ThRhSn in F-43m by ML-r2SCAN+rVV10 => estimated E_g (direct) 0.7 eV
Ca2ZrSiSnO8 in P21/c by ML-DFT (r2SCAN) => estimated E_g (direct) 4.6 eV
BiPSe3 in P21/m by ML-hybrid DFT (HSE06) => estimated E_g (direct) 1.0 eV
Ba2Sn3Ge4Se14S2 in I-4 by ML-hybrid DFT (HSE06) => estimated E_g (direct) 2.5 eV
B5Si4O14 in P-1 by ML-hybrid DFT (HSE06) => estimated E_g (direct) 5.8 eV
Na2PuS3 in C2/m by ML-hybrid DFT (HSE06) => estimated E_g (direct) 1.7 eV
AgUBr5 in C2/c by ML-hybrid DFT (HSE06) => estimated E_g (direct) 2.8 eV
DyCrTeSe6 in P-31c by ML-r2SCAN+U (remark: 4f levels left out) => estimated E_g (direct) 0.8 eV
Fr3Rb10P6Pt2Au9 in P21/c by ML-r2SCAN+rVV10 => estimated E_g (direct) 0.9 eV
YSbO5 in P212121 by ML-hybrid DFT (HSE06) => estimated E_g (direct) 4.4 eV
CaBiAsS in R3m by ML-r2SCAN+rVV10 => estimated E_g (direct) 1.0 eV
Mg2GaGeP in P21/m by ML-hybrid DFT (HSE06) => estimated E_g (direct) 0.9 eV
CsRbICl in P4/mbm by ML-r2SCAN+rVV10 => estimated E_g (direct) 4.6 eV
K3CeNp2Te6 in Ama2 by ML-hybrid DFT (HSE06) => estimated E_g (direct) 2.0 eV
SrMgIn2O5 in Pnnm by ML-DFT (r2SCAN) => estimated E_g (direct) 2.3 eV
C8H8N2O3 in P-1 by ML-hybrid DFT (HSE06) => estimated E_g (direct) 3.6 eV